At the ML-DFT-PBEsol level, Ti4Ge3Si (P21/m) shows a bulk modulus of 144 GPa.
According to ML-DFT (r2SCAN), Hf$_5$ZnSn$_3$ (P6$_3$/mcm) has a bulk modulus of 124 GPa.